Rough figures, taken from calculations and perturbed at random.

The transition level (2+/0) above Ev that approximate PBE0 assigns to the Zr–F complex (Zr_Ga–F_O) in beta-Ga2O3 (C2/m) (remark: F_O–Zr_Ga(0) has rearranged away from the named sites; at or just beyond a band edge in HSE06) is 4.63 eV.
Method: approximate r2SCAN meta-GGA; property: E_seg (relative to bulk In0.5Ga0.5As); structure: Cu_i at the In0.5Al0.5As/In0.5Ga0.5As(001) heterointerface (areal density 0.72 × 10¹⁴ cm⁻²); value: 0.01 eV.
For Cmcm ScGe2(010) on F-43m SiC(100) (remark: this method failed a lab check: a barrier's change between two metals on one substrate), the n-type SBH at the approximate r²SCAN+rVV10 with HSE06 band edges level of theory is 0.16 eV.
In this work, the E_mig within the (0 0 1) plane for vacancy-mediated F diffusion on the O sublattice in wurtzite BeO (P63mc, triply positive) (remark: The guest and the vacancy have formal charges of one sign, so they may repel, and be kept together only by the definition) at the approximate r2SCAN meta-GGA level is 2.11 eV.
The approximate HSE06 hybrid DFT data give the 3D migration barrier for vacancy-mediated P diffusion on the Te sublattice in zinc-blende ZnTe (F-43m, singly negative) as about 2.7 eV.
In the case of the Mo2N–CdSe(0001) interface (remark: this method failed its lab check), the n-type SBH from approximate r²SCAN with HSE06 band edges is about -0.58 eV.
The approximate HSE06 hybrid DFT prediction for the binding energy of the complex for neutral defects (positive if bound) of Al on Ge's site next to interstitial Li in diamond-cubic Ge (Fd-3m) is about 0.93 eV.
Our approximate r²SCAN+rVV10 with HSE06 band edges estimate of the CBM of the film relative to the substrate for rhombohedral Ba3W2O9(11-20) on top of orthorhombic InI(010) is 1.5 eV.
